Estimates for ideal, clean interfaces

{"compound": "Mg(0001) [P6_3/mmc] covered by LiPd(10-11) [P-6m2]", "method": "ML-predicted r²SCAN+rVV10", "separation work [J/m2]": 2.1}
{"compound": "AgInO2(01-12) [R-3m] covered by WP2(010) [Cmc2_1]", "method": "ML-predicted r²SCAN+rVV10", "remark": "this method failed a lab check: work of separation", "separation work [J/m2]": 1.3}